- Cr2MnIrN (Pmm2): ML-r2SCAN interband ε2 (5 eV) 8.6
- face-centered cubic gold(111)/cubic actinium dihydride (111) junction: ML-r2SCAN+rVV10 contact potential 2.83 eV